Surrogate-model predictions

1. theta-alumina, hafnium at the aluminum position paired with a carbon interstitial: ML-HSE06 binding energy Eb (positive means attraction) for Hf_Al (q = +1) + Cᵢ (q = +1) → (Hf_Al–Cᵢ) (q = +2) -0.42 eV
2. baddeleyite-type hafnium oxide, phosphorus at the oxygen position paired with tungsten at the hafnium position: ML-estimated HSE06 binding energy Eb (positive means attraction) for neutral pair from neutral constituents 2.35 eV
3. 4H-silicon carbide (P6₃mc), carbon antisite on the silicon site paired with zinc at the carbon position: estimated HSE06 binding energy Eb (positive means attraction) for C_Si (q = 0) + Zn_C (q = -2) → (C_Si–Zn_C) (q = -2) 1.47 eV
4. alpha-quartz silica, calcium at the silicon position paired with a carbon interstitial: ML-HSE06 (remark: shallow levels aren't counted) (0/+1) donor level below the conduction band 4.91 eV